{"compound": "amorphous Sb25Si25As6Se44", "method": "ML-HSE06", "remark": "a learned potential made the glass", "estimated band gap excluding tail states [eV]": 1.89}
{"compound": "glassy Al8Ge42Sb7Te9Se34 (at.%)", "method": "ML-r²SCAN+D3", "remark": "a learned potential made the glass", "formation energy per atom (ΔEf) [eV per atom]": -0.16}